P63/mmc Ho(0001) on P-3m1 BaMg2As2(0001)
functional: ML-r2SCAN+rVV10 with HSE06 band edges
remark: this method failed a lab check; 4f levels left out
p-type SBH: 1.4 eV

tetragonal Pt₂Si(112)/cubic In₂O₃(110) Schottky contact
functional: ML-r2SCAN+rVV10 with HSE06 band edges
remark: this method failed a lab check
p-type SBH: 2.6 eV

tetragonal CuAu(101)/rhombohedral NaScO₂(10-14) Schottky contact
functional: ML-r2SCAN+rVV10 with HSE06 band edges
remark: this method failed a lab check
p-type SBH: 2.9 eV

Fm-3m Ir(111) on P63mc GaN(10-10), fit 2
functional: ML-r2SCAN+rVV10 with HSE06 band edges
remark: this method failed a lab check
p-type SBH: 1.7 eV

hexagonal Ti(0001)/orthorhombic CuSbS₂(001) Schottky contact
functional: ML-r2SCAN+rVV10 with HSE06 band edges
remark: this method failed a lab check
p-type SBH: 1.0 eV

orthorhombic Ru₄Si₃(001)/tetragonal Ag₂BaGeS₄(100) Schottky contact
functional: ML-r2SCAN+rVV10 with HSE06 band edges
remark: this method failed a lab check
p-type SBH: 0.5 eV

monoclinic CuAl(11-2)/rhombohedral CaGa₂As₂(11-20) Schottky contact, lattice match 3
functional: ML-r2SCAN+rVV10 with HSE06 band edges
remark: this method failed a lab check
p-type SBH: -0.4 eV

CsCl-type TbMg(110)/Ac₄Te₃(01-15) [R-3m] Schottky contact
functional: ML-r2SCAN+rVV10 with HSE06 band edges
remark: this method failed a lab check; 4f levels left out
p-type SBH: 0.8 eV

Pm-3m NdZn(100) on F-43m InAs(110)
functional: ML-r2SCAN+rVV10 with HSE06 band edges
remark: this method failed a lab check; 4f levels left out
p-type SBH: 0.7 eV

hexagonal Ti₂AlC(0001)/rhombohedral MoS₂(0001) Schottky contact
functional: ML-r2SCAN+rVV10 with HSE06 band edges
remark: this method failed a lab check
p-type SBH: 0.8 eV

face-centered cubic Rh(111)/tetragonal XeF₂(101) Schottky contact
functional: ML-r2SCAN+rVV10 with HSE06 band edges
remark: this method failed a lab check
p-type SBH: 2.6 eV

Cmcm YGe3(010) on P4/nmm BiOF(001)
functional: ML-r2SCAN+rVV10 with HSE06 band edges
remark: this method failed a lab check
p-type SBH: 3.8 eV

hexagonal Zr(10-11)/cubic PbSe(110) Schottky contact
functional: ML-r2SCAN+rVV10 with HSE06 band edges
remark: this method failed a lab check
p-type SBH: 0.4 eV

monoclinic TaSe₃(001)/cubic CdSe(110) Schottky contact
functional: ML-r2SCAN+rVV10 with HSE06 band edges
remark: this method failed a lab check
p-type SBH: 0.8 eV

CsCl-type ErMg(111)/trigonal SrMg₂As₂(0001) Schottky contact, lattice match 2
functional: ML-r2SCAN+rVV10 with HSE06 band edges
remark: this method failed a lab check; 4f levels left out
p-type SBH: 1.5 eV

cubic HfN(100)/orthorhombic MgGeN₂(010) Schottky contact
functional: ML-r2SCAN+rVV10 with HSE06 band edges
remark: this method failed a lab check
p-type SBH: 2.7 eV